Surrogate-model predictions

## hexagonal TaB2(10-12)/β-Ag2MoO4(110) interface
ML-r2SCAN+rVV10 results
remark: this method failed a lab check: work of separation
work of separation (WoS): 2.78 J/m2

## F-43m LuNiSb(100) on Pnma YCuS2(100)
ML-r2SCAN+rVV10 results
work of separation (WoS): 1.23 J/m2

## hexagonal MoN(10-11)/orthorhombic SrRuO3(100) interface
ML-r2SCAN+rVV10 results
work of separation (WoS): 3.04 J/m2

## Pm-3m CoAl(111) on P-6m2 WC(10-11)
ML-r2SCAN+rVV10 results
work of separation (WoS): 4.83 J/m2

## Pnma HfSi(001) on I4/mcm CuAl2(211)
ML-r2SCAN+rVV10 results
work of separation (WoS): 2.67 J/m2

## orthorhombic ScSi(010)/trigonal CaO2H2(0001) interface
ML-r2SCAN+rVV10 results
remark: this method failed a lab check: work of separation
work of separation (WoS): 0.77 J/m2

## tetragonal SrGa4(103)/cubic LaSe(100) interface
ML-r2SCAN+rVV10 results
work of separation (WoS): 1.19 J/m2

## hexagonal TaSi2(10-10)/cubic ZnS(110) interface
ML-r2SCAN+rVV10 results
remark: this method failed a lab check: work of separation
work of separation (WoS): 1.56 J/m2

## hexagonal Zr5Si3(0001)/CrB-type NiB(111) interface
ML-r2SCAN+rVV10 results
work of separation (WoS): 3.38 J/m2

## Fm-3m Au(111) on Fdd2 Y3Ge5(010)
ML-r2SCAN+rVV10 results
work of separation (WoS): 2.08 J/m2

## fcc Pd(111)/rhombohedral LaCuO3(01-12) interface
ML-r2SCAN+rVV10 results
work of separation (WoS): 2.45 J/m2

## hexagonal WN(0001)/hexagonal Dy(0001) interface
ML-r2SCAN+rVV10 results
work of separation (WoS): 5.35 J/m2

## hexagonal CdS(0001)A/rhombohedral RbErS2(0001) interface
ML-r2SCAN+rVV10 results
work of separation (WoS): 0.28 J/m2

## cubic CsPbCl3(100)/rhombohedral MoS2(0001) interface
ML-r2SCAN+rVV10 results
work of separation (WoS): 0.29 J/m2

## cubic ZrMo2(111)/cubic Ca(100) interface
ML-r2SCAN+rVV10 results
work of separation (WoS): 2.25 J/m2

## Cmcm NiB(010) on P-3m1 Hf2N2S(01-11)
ML-r2SCAN+rVV10 results
remark: this method failed a lab check: work of separation
work of separation (WoS): 1.21 J/m2